formula & space group & theory & elastic modulus c$_{44}$ [GPa] \\
\hline
CsEuAs & Pnma, No. 62 & ML-r2SCAN & 10.4 \\
Sr$_2$GdCl$_7$ & P2$_1$/c, No. 14 & ML-r²SCAN+rVV10 & 21.4 \\